Rough figures, taken from calculations and perturbed at random

Calculations on Si-site Ti paired with Si-site Mg in 4H-SiC (P63mc) with approximate HSE06 hybrid DFT yield an association energy (positive if bound) for neutral defects of 0.6 eV. With approximate HSE06 hybrid DFT, we obtain for B on Ga's site next to interstitial Li in wurtzite GaN (P63mc) an association energy (positive if bound) for neutral defects of -0.17 eV. With approximate HSE06 hybrid DFT, we obtain for a vacant O site paired with Hf-site Zr in monoclinic HfO2 (P21/c) an association energy (positive if bound) for Fermi level at the host's own trapped hole's level of 0.1 eV. Calculations on a substitutional Te dopant paired with a substitutional C dopant in diamond cubic Si with approximate HSE06 hybrid DFT yield an association energy (positive if bound) for C_Si^0 + Te_Si^+ ⇌ (C_Si-Te_Si)^+ of 0.53 eV. With approximate HSE06 hybrid DFT, we obtain for a vacant O site paired with O-site N in α-quartz SiO2 (remark: N_O–v_O(0) has rearranged away from the named sites) an association energy (positive if bound) for neutral defects of 1.57 eV. Calculations on N-site S paired with N-site C in zinc blende BN with approximate HSE06 hybrid DFT yield an association energy (positive if bound) for C_N^- + S_N^+ ⇌ (C_N-S_N)^0 of 0.77 eV.